Learned estimates of DFT results for real and hypothetical materials (not simulated directly):

Y₂Al₄Ga₄As₅N₅ (Pbcm, no. 57), interstitial N by ML-r²SCAN with HSE06 band edges (remark: further charges may be stable) → (0/+) defect level above the top of the valence band 0.14 eV